# A fitted model's guesses for known or invented materials (not first-principles results)

ML-r2SCAN meta-GGA predicts that Y6V3Ga12Co2Pt17 in P63/mmc has a reflectivity at 650 nm of 55.7 %. ML-r²SCAN+rVV10 predicts that GeWO4 in Pbcm has a net magnetic moment μ of 0.000 μB per atom. ML-r²SCAN shifted to the HSE06 gap gives KLaSn(CN)6 in P-31c a photon energy at which the direct absorption coefficient reaches 1 μm⁻¹ of 4.44 eV. ML-r²SCAN+rVV10 and r²SCAN predicts that SrCaMgSbAs in Cmc21 has a wavenumber of the most intense infrared band of 216 cm⁻¹. ML-r2SCAN meta-GGA gives Ca6Y6ZnCuIr2Pt2 in P-6 a reflectivity at 450 nm of 45.3 %. ML-r2SCAN meta-GGA gives ThMgPN in R-3m a conduction-band effective mass parallel to the ab plane of 0.69 mₑ. ML-r2SCAN meta-GGA predicts that MgZn3S4 in P-4m2 has an average phonon frequency of 221 cm⁻¹. ML-r2SCAN meta-GGA gives SrNi3Cu9 in C2/m a Re(ε) at 633 nm of -6.5. ML-r2SCAN meta-GGA predicts that KLaFe(CN)6 in P-31c has a Poisson coefficient of 0.348. ML-r2SCAN meta-GGA gives MgRh2B2 in I4/mmm an E_coh per atom of 5.50 eV per atom. ML-r2SCAN meta-GGA gives Mg20Ga9As6Pt10 in C2/m a reflectivity at 650 nm of 53.3 %. ML-r2SCAN meta-GGA predicts that Y3Pd2Zn4 in C2/m has an A^U of 0.64.